Estimates for ideal, clean interfaces

| formula | method | remark | result |
|---|---|---|---|
| Sr2GeSe4(100) with a LaMg3(110) overlayer | ML-estimated r2SCAN+rVV10 | this method failed a lab check: work of separation | ideal work of separation (W_sep) 1.39 J m-2 |
| K(110)/TiO2(100) (rutile structure) interface | ML-estimated r2SCAN+rVV10 | this method failed a lab check: a work of adhesion's change between two substrates | separation work 1.06 J m-2 |
| PtSb(10-11) with a Nb4N5(100) overlayer | ML-estimated r2SCAN+rVV10 | - | ideal work of separation (W_sep) 2.04 J m-2 |
| Ti5Si4(001) with a TaB2(10-12) overlayer | ML-estimated r2SCAN+rVV10 | - | ideal work of separation (W_sep) 4.03 J m-2 |
| P21/m MoTe2(001) on Pnma Co2Si(100) | ML-estimated r2SCAN+rVV10 | - | ideal work of separation (W_sep) 1.78 J m-2 |
| MgAl2O4(111) with a Mg2Ge(111) overlayer | ML-estimated r2SCAN+rVV10 | - | ideal work of separation (W_sep) 2.59 J m-2 |
| Ag3Sn(021) with an AuZn(100) overlayer | ML-estimated r2SCAN+rVV10 | - | ideal work of separation (W_sep) 2.12 J m-2 |
| AgInSe2(101) with a CaTiO3(100) overlayer | ML-estimated r2SCAN+rVV10 | - | ideal work of separation (W_sep) 0.52 J m-2 |
| P42/mnm MoO2(001) on P-3m1 Ti2O(10-10) | ML-estimated r2SCAN+rVV10 | - | ideal work of separation (W_sep) 4.61 J m-2 |
| Fm-3m CaS(100) on I4/mmm SnF4(001) | ML-estimated r2SCAN+rVV10 | - | ideal work of separation (W_sep) 0.56 J m-2 |
| Ti2AlN(0001) with a Sn(110) overlayer | ML-estimated r2SCAN+rVV10 | - | ideal work of separation (W_sep) 3.18 J m-2 |
| MgAl2O4(110) with an AlF3(10-14) overlayer | ML-estimated r2SCAN+rVV10 | - | ideal work of separation (W_sep) 1.48 J m-2 |
| BaMoO4(101) with a Ru2B3(10-12) overlayer | ML-estimated r2SCAN+rVV10 | this method failed a lab check: work of separation | ideal work of separation (W_sep) 1.25 J m-2 |
| CdSnP2(101) with a cubic TaN(100) overlayer | ML-estimated r2SCAN+rVV10 | this method failed a lab check: work of separation | ideal work of separation (W_sep) 1.28 J m-2 |
| Ni3B(010) with a ZrNi3(10-10) overlayer | ML-estimated r2SCAN+rVV10 | - | ideal work of separation (W_sep) 5.24 J m-2 |
| cubic C(100) with a Cu3VSe4(100) overlayer | ML-estimated r2SCAN+rVV10 | - | ideal work of separation (W_sep) 1.35 J m-2 |
| TlSbTe2(0001) with a Ta5N6(0001) overlayer | ML-estimated r2SCAN+rVV10 | this method failed a lab check: work of separation | ideal work of separation (W_sep) 1.57 J m-2 |
| KDyS2(10-14) with a W2B(211) overlayer | ML-estimated r2SCAN+rVV10 | this method failed a lab check: work of separation | ideal work of separation (W_sep) 1.48 J m-2 |
| R-3m KNdTe2(10-11) on Fm-3m MgS(100) | ML-estimated r2SCAN+rVV10 | - | ideal work of separation (W_sep) 0.24 J m-2 |
| Pnma Co2Si(101) on Pm-3m VTc(110) | ML-estimated r2SCAN+rVV10 | - | ideal work of separation (W_sep) 5.27 J m-2 |
| R-3c Ni3C(10-14) on I4/mcm Ir3Si(101) | ML-estimated r2SCAN+rVV10 | - | ideal work of separation (W_sep) 4.27 J m-2 |
| In2Ge2O7(110) with a NiAl(110) overlayer | ML-estimated r2SCAN+rVV10 | this method failed a lab check: work of separation | ideal work of separation (W_sep) 1.75 J m-2 |
| P-62m Pt2Ge(11-21) on I4/mmm KAgO(101) | ML-estimated r2SCAN+rVV10 | this method failed a lab check: work of separation | ideal work of separation (W_sep) 1.34 J m-2 |
| ZnSe(110) with a RhSi(110) overlayer | ML-estimated r2SCAN+rVV10 | this method failed a lab check: work of separation | ideal work of separation (W_sep) 0.79 J m-2 |